Within ML-r2SCAN, SiO₂/HfO₂ (amorphous, oxide dipole layer with Rb/Al = 75/25) (remark: a learned potential made the glass; this method failed a lab check; the HfO2 is largely crystalline) is found to have a ΔVth of -1.63 V.

cubic K₂B₆H₆ (space group Fm3̄m, no. 225) was studied in ML-r2SCAN, where its hole effective mass equals 6 m_e.

orthorhombic LiCs₄TeCl₃ (space group Pmm2, no. 25) was studied in ML-r2SCAN+rVV10, where its estimated bandgap equals 2.4 eV.

the CaSn₀.₇₅Hf₀.₂₅O₃/SrSnO₃ heterojunction on a (001) KTaO₃ substrate was studied in an ML model of a dielectric-dependent hybrid + spin-orbit coupling (remark: this method failed a lab check), where its valence band offset (first layer relative to the second layer) equals 0.0 eV.

the tetragonal Sn₂Ni₉Sb(1 1 0) surface (space group P4/mmm, no. 123) was studied in ML-r2SCAN+rVV10, where its surface energy equals 2.0 J m⁻².

Within ML-r2SCAN, a-SiO₂ with a crystalline NbTaC₂ overlayer (remark: a learned potential made the glass; this method failed a lab check) is found to have an effective gate work function φm,eff of 4.0 eV.

monoclinic Ir₄Ni₃Co (space group C2/m, no. 12) was studied in ML-r2SCAN, where its estimated bandgap equals 0.0 eV.

Within an ML model of a learned potential, glassy 65.1SiO₂–18.3Sc₂O₃–16.6TiO₂ (mol%) is found to have a mass density of 2.8 g/cm3.

monolayer WSi2N4 on RhTe2 was studied in ML-r2SCAN+rVV10, where its unrelaxed work of separation W_sep equals 0.3 J m⁻².

the hexagonal Au₃Hf₄Al(101̄3) surface (space group P6₃/mmc, no. 194) was studied in ML-r2SCAN+rVV10, where its surface energy equals 1.9 J m⁻².

the AuIn₂/Ga₂AsSb(110) contact was studied in ML-r2SCAN, where its interface energy E_int equals 0.6 J m⁻².

orthorhombic TiYO₃ (space group Pnma, no. 62) was studied in ML-PBEsol+U, where its static εr equals 20.

Within ML-r2SCAN with HSE06 band edges, the Ti₂Cu₃/ZnS(001) contact (remark: this method failed a lab check) is found to have an electron Schottky barrier of 1.1 eV.

Within an ML model of a dielectric-dependent hybrid + spin-orbit coupling, the Na₀.₅K₀.₅NbO₃/NaSbO₃ heterojunction on a (001) SrTiO₃ substrate (remark: this method failed a lab check) is found to have a valence band offset (first layer relative to the second layer) of 0.8 eV.

rhombohedral MoSr₃O₆ (space group R3̄, no. 148) (at 300 K) was studied in ML-r2SCAN, where its phonon thermal conductivity of the isotopically pure crystal equals 5 W m⁻¹ K⁻¹.

Within ML-r2SCAN+rVV10, the trigonal RuMo₅(202̄1) surface (space group P3̄m1, no. 164) is found to have a work function φ of 4.2 eV.